# Machine-learning estimates for real and hypothetical materials

We ran ML-r²SCAN on the a-SiO$_{2}$/a-HfO$_{2}$ interface with Pa–Gd oxide interlayer (cation ratio 50:50) (remark: a learned potential made the glass; this method failed a lab check; the HfO2 is largely crystalline) and found that its gate threshold voltage shift is -0.222 V.